{"compound": "MgCdBeS3", "space_group": "Cc, No. 9", "method": "ML-r2SCAN+rVV10", "estimated Eg (direct) [eV]": 3.32}
{"compound": "NaSrBiBr6", "space_group": "P-31c, No. 163", "method": "ML-HSE", "estimated Eg (direct) [eV]": 4.39}
{"compound": "SrMg3O4", "space_group": "Pmn2_1, No. 31", "method": "ML-HSE", "estimated Eg (direct) [eV]": 4.64}
{"compound": "Ra3Cr3O8", "space_group": "Cmcm, No. 63", "method": "ML-HSE", "estimated Eg (direct) [eV]": 2.06}
{"compound": "KGaTc2Br8", "space_group": "R-3, No. 148", "method": "ML-HSE", "estimated Eg (direct) [eV]": 2.44}
{"compound": "Ni(NO3)2 (nickelous nitrate)", "space_group": "Pa-3, No. 205", "method": "ML-r2SCAN+U", "estimated Eg (direct) [eV]": 3.87}
{"compound": "Sr3Ga2UO9", "space_group": "P-3m1, No. 164", "method": "ML-r2SCAN+U", "estimated Eg (direct) [eV]": 2.17}
{"compound": "Dy2PdGeO6", "space_group": "P21/m", "method": "ML-r²SCAN", "remark": "4f levels left out", "estimated Eg (direct) [eV]": 1.40}